Estimates, from a fitted model

# ML-estimated enthalpy of formation from the elements [eV per atom]; ML-estimated thermal expansion coefficient α [ppm/°C]; ML-estimated melting temperature T_m [kelvins]; ML-estimated polycrystalline bulk modulus [GPa]; ML-estimated thermal conductivity λ [W/(m K)]
YbZnI5, -1.13, 23, 755, 12.5, 0.69
Rb4CoI6, -1.32, 34, 730, 11.7, 0.60
BaO6, -0.81, 29, 607, 24.4, 1.08
YP2, -1.18, 10, 1713, 82, 3.45
NH4FO4, -0.55, 35, 295, 14.2, 1.28
Hg0.6Sr0.4Se, -1.05, 15, 1136, 41.3, 0.56
SrO3, -1.64, 23, 1082, 70, 1.72
LuSe3, -1.26, 13, 1374, 49.0, 8.9
Cs3Bi3Se5S, -0.79, 24, 1020, 23.4, 0.376
NaBCl4, -1.49, 35, 394, 11.1, 1.19
SrCo2, 0.11, 15, 1192, 74, 13.2
FeWS4, -0.58, 12, 1286, 46.9, 5.9
Cu1.92O0.96N0.084S0.036, -0.52, 4.5, 1283, 100, 2.43
K4Al3Si2H21, -0.18, 24, 665, 22.9, 2.24
Mo0.847Zr0.0245Ce0.0105B2, -0.44, 6.2, 2616, 276, 49.6
Cs2GeSe3, -1.07, 28, 899, 13.9, 0.62
NaSrN, -0.38, 19, 1149, 58, 3.09
rock-salt TmP, -1.73, 10, 2932, 99, 9.6
C0.7Cd0.3O2, -1.22, 19, 648, 28.9, 2.72
Sr4NbAlO8, -3.28, 11, 2080, 124, 1.54
CdHCl, -0.62, 25, 473, 18.7, 1.36
CsZn3F7, -2.75, 18, 1092, 51, 1.75
Rb2MgH4, -0.34, 28, 732, 17.8, 2.48
PO, -1.60, 28, 591, 12.5, 7.7
NaCa2Ti2NiF15, -3.50, 12, 1047, 51, 1.63
Rb2W2O7, -2.31, 19, 1147, 54, 1.45
Ho(CsO)3, -2.27, 20, 1158, 35.0, 0.80
ClErGdHO3, -3.12, 12, 1656, 84, 2.24
Na15In4 (I-43d), -0.07, 48, 508, 12.5, 18.8
Zr4Bi2Te7, -0.93, 12, 1503, 39.5, 1.96
Mn2HfO4, -2.80, 8, 1919, 149, 3.40
CsCu, 0.10, 37, 566, 8.4, 4.07